At the ML-RPBE level, a (10-10) slab of La5Si3C (space group No. 193) shows an energy of oxygen adsorption with the revised Perdew–Burke–Ernzerhof (RPBE) functional of -2.13 eV.
At the ML-r2SCAN with HSE06 band edges level, a carbon self-interstitial in C9H10O3 (space group No. 4) (in the growth that favours it most) (remark: further charges may be stable) shows an E_form (E_F at midgap) of 3.13 eV.